Approximate values from a learned model for materials that may not exist (not first-principles results):

According to ML-r2SCAN meta-GGA, the Au(Nb) alloy at 400 K has a grain-boundary segregation free energy ΔG_seg of -0.22 eV.
At the ML-r2SCAN meta-GGA level, titanium in hexagonal close-packed cobalt at 650 K shows a grain-boundary segregation free energy ΔG_seg of -0.31 eV.
At the ML-r2SCAN meta-GGA level, As in Ta at 600 K shows a grain-boundary segregation free energy ΔG_seg of -1.44 eV.
According to ML-r2SCAN meta-GGA, the Cu(S) alloy at 500 K has a grain-boundary segregation free energy ΔG_seg of -1.00 eV.
At the ML-r2SCAN meta-GGA level, the Pt(La) alloy at 650 K shows a grain-boundary segregation free energy ΔG_seg of -1.39 eV.
At the ML-r2SCAN meta-GGA level, the Ni(Ta) alloy at 700 K shows a grain-boundary segregation free energy ΔG_seg of -0.51 eV.
At the ML-r2SCAN meta-GGA level, the Al(W) alloy at 550 K shows a grain-boundary segregation free energy ΔG_seg of -0.36 eV.
At the ML-r2SCAN meta-GGA level, the Ir(Sb) alloy at 850 K shows a grain-boundary segregation free energy ΔG_seg of -1.01 eV.
According to ML-r2SCAN meta-GGA, Ga in Rh at 850 K has a grain-boundary segregation free energy ΔG_seg of -0.32 eV.
At the ML-r2SCAN meta-GGA level, the Ti(V) alloy at 750 K shows a grain-boundary segregation free energy ΔG_seg of -0.24 eV.
According to ML-r2SCAN meta-GGA, the Pt(Zn) alloy at 700 K has a grain-boundary segregation free energy ΔG_seg of 0.02 eV.
According to ML-r2SCAN meta-GGA, the Ag(In) alloy at 800 K has a grain-boundary segregation free energy ΔG_seg of -0.11 eV.
According to ML-r2SCAN meta-GGA, the Pd(Pb) alloy at 800 K has a grain-boundary segregation free energy ΔG_seg of -0.32 eV.
According to ML-r2SCAN meta-GGA, Sr in Cu at 450 K has a grain-boundary segregation free energy ΔG_seg of -1.99 eV.
At the ML-r2SCAN meta-GGA level, the Pt(In) alloy at 750 K shows a grain-boundary segregation free energy ΔG_seg of -0.16 eV.
According to ML-r2SCAN meta-GGA, the Pd(Ge) alloy at 550 K has a grain-boundary segregation free energy ΔG_seg of -0.61 eV.
According to ML-r2SCAN meta-GGA, the Ir(P) alloy at 600 K has a grain-boundary segregation free energy ΔG_seg of -1.78 eV.
According to ML-r2SCAN meta-GGA, the Ta(In) alloy at 550 K has a grain-boundary segregation free energy ΔG_seg of -0.36 eV.
At the ML-r2SCAN meta-GGA level, the Pd(Sc) alloy at 450 K shows a grain-boundary segregation free energy ΔG_seg of -0.10 eV.
According to ML-r2SCAN meta-GGA, the Cu(Bi) alloy at 400 K has a grain-boundary segregation free energy ΔG_seg of -1.05 eV.
According to ML-r2SCAN meta-GGA, Br in Cu at 700 K has a grain-boundary segregation free energy ΔG_seg of -1.12 eV.
At the ML-r2SCAN meta-GGA level, the Ag(Sr) alloy at 650 K shows a grain-boundary segregation free energy ΔG_seg of -0.89 eV.
According to ML-r2SCAN meta-GGA, the Al(Na) alloy at 900 K has a grain-boundary segregation free energy ΔG_seg of -0.76 eV.
According to ML-r2SCAN meta-GGA, Te in Ni at 900 K has a grain-boundary segregation free energy ΔG_seg of -0.91 eV.
According to ML-r2SCAN meta-GGA, thallium in hexagonal close-packed cobalt at 450 K has a grain-boundary segregation free energy ΔG_seg of -0.84 eV.
At the ML-r2SCAN meta-GGA level, the Ni(Ca) alloy at 400 K shows a grain-boundary segregation free energy ΔG_seg of -1.65 eV.
According to ML-r2SCAN meta-GGA, the Mo(V) alloy at 600 K has a grain-boundary segregation free energy ΔG_seg of -0.02 eV.
According to ML-r2SCAN meta-GGA, the Cu(Se) alloy at 400 K has a grain-boundary segregation free energy ΔG_seg of -0.86 eV.
According to ML-r2SCAN meta-GGA, Zn in hcp Co at 600 K has a grain-boundary segregation free energy ΔG_seg of -0.13 eV.
According to ML-r2SCAN meta-GGA, Al in Mo at 450 K has a grain-boundary segregation free energy ΔG_seg of -0.25 eV.
According to ML-r2SCAN meta-GGA, the Cu(Te) alloy at 850 K has a grain-boundary segregation free energy ΔG_seg of -0.92 eV.
According to ML-r2SCAN meta-GGA, the Mo(K) alloy at 700 K has a grain-boundary segregation free energy ΔG_seg of -2.26 eV.